{"formula": "K3YbY2Se6", "sg": "C2/m", "xc": "ML-r2SCAN + spin-orbit coupling", "k-linear conduction-band spin-splitting coefficient [eV Å]": 0.0000}
{"formula": "CeRuSi2", "sg": "Cmcm, no. 63", "xc": "ML-r²SCAN", "Im ε_inter at ħω = 5 eV": 9.7}